sodium protactinium phosphide (NaPaP$_2$) (R$\bar{3}$m, rhombohedral) by ML-hybrid DFT (HSE06) → predicted band gap 1.90 eV
a-Si$_{0.96}$Mg$_{0.04}$O$_{1.31}$N$_{0.44}$ by ML-hybrid DFT (HSE06) (remark: a learned potential made the glass) → predicted gap with tail states 4.77 eV
amorphous Ti33Ge28B27Sb12 oxide by ML-r2SCAN with HSE06's shift (remark: a learned potential made the glass; this method failed a lab check) → predicted Tauc gap 4.41 eV
monolayer ZrNCl on Cu(111) by ML-r2SCAN+rVV10 → unrelaxed work of separation 0.37 J/m²
calcium nickel aluminum phosphide (Ca$_2$NiAlP$_2$) (Pmc2$_1$, orthorhombic) by ML-DFT (r2SCAN) → bulk modulus 75 GPa
AgIn3Ca2Te2 (P-4m2), (114) surface by ML-DFT (r2SCAN) → adsorption energy of F by r2SCAN -1.84 eV
U$_2$AsN$_2$ (P$\bar{3}$m1, trigonal) by ML-DFT (r2SCAN) → plasma frequency 1.04 eV
C16H32CoN6O14 (P-1) by ML-r2SCAN+rVV10 → hole mass 26.5 m_e
La$_5$Zn$_2$Ga$_5$ intermetallic (C2/m, monoclinic), (100) facet by ML-DFT (r2SCAN) → surface energy 0.93 J/m2
a-Se$_{63}$Ge$_{17}$Ag$_{10}$Ga$_{10}$ by ML-DFT (r2SCAN) (remark: a learned potential made the glass) → static dielectric constant 12.9
orthorhombic Ge$_2$ON$_2$(100)/perovskite LaRhO$_3$(110) interface, lattice match 2 by ML-r2SCAN+rVV10 with HSE06 band edges → valence offset (film less substrate) -1.45 eV
Y(0001)–single-layer SnS interface by ML-r2SCAN+rVV10 → unrelaxed work of separation 4.32 J/m²
Cu7Hg3Sb5Se2S12 (C2/c) by ML-DFT (r2SCAN) → shear modulus 21.7 GPa
amorphous Pt$_{35}$Ni$_{31}$Al$_{24}$P$_{10}$ alloy by ML-DFT (r2SCAN) (remark: a learned potential made the glass; the modulus is about 15% above a fully relaxed glass's) → Young's modulus 115 GPa
cesium lutetium zinc sulfide (CsLuZnS$_3$) (Cmcm, orthorhombic) by ML-r2SCAN+rVV10 → bulk modulus 34.8 GPa
interface between Tl(0001) and baddeleyite-structured HfO$_2$($\bar{1}$11) by ML-r2SCAN+rVV10 with HSE06 band edges → electron barrier 1.45 eV
In$_2$Te$_2$S (I4$_1$md, tetragonal), Te vacancy defect by ML-r2SCAN+rVV10 with HSE06 band edges (remark: further charges may be stable) → transition level above valence band (0/-1) 1.62 eV
barium bismuth oxide (BaBi$_2$O$_4$) (C2/m, monoclinic), La on the Ba site by ML-hybrid DFT (HSE06) (remark: further charges may be stable) → transition level above valence band (+1/0) 3.72 eV
Be$_2$NI(10$\bar{1}$1) surface (R$\bar{3}$m, rhombohedral), from the bulk band edges by ML-DFT (r2SCAN) → ionization potential 5.52 eV
Ni4RuGa5 (P4/mmm), neutral Ru vacancy, Ru-rich by ML-DFT (r2SCAN) → formation energy 0.44 eV
β-TeO$_3$(01$\bar{1}$2)/orthorhombic Ca$_2$Ge(100) interface by ML-r2SCAN+rVV10 with HSE06 band edges → valence offset (film less substrate) -2.97 eV
Er$_8$Al$_3$Ga$_6$Co$_4$ intermetallic (P4/mmm, tetragonal), (111) facet by ML-DFT (r2SCAN) → adsorption energy of O by r2SCAN -2.92 eV
Cd3Si on amorphous ZrO2 by ML-DFT (r2SCAN) (remark: a learned potential made the glass; this method failed a lab check) → effective work function 3.95 eV
palladium triphosphide (PdP$_3$) (C2/m, monoclinic) by ML-DFT (r2SCAN) → predicted band gap 0.00 eV